# Learned estimates of DFT results for materials that may not exist

ML-r2SCAN+rVV10 with HSE06 band edges run on Cmce Ga(001) on P21 HfZrO4(001) [ferroelectric hafnia (100)] (remark: this method failed a lab check) finished: barrier height ΦBn = 1.23 eV